Approximate values from a learned model for real and hypothetical materials.

When AuZnCrCa3 in Cmcm is calculated with ML-r2SCAN+rVV10, the mean atomic volume is 24.6 Å3/atom.